Within ML-r2SCAN, Co7 Ni3 [No. 38] (remark: without LO-TO splitting) is found to have a top zone-centre optical mode of 293 cm-1. Within ML-r2SCAN, C4H3KN2O4 [C2/c] (remark: without LO-TO splitting) is found to have a top zone-centre optical mode of 3250 cm-1.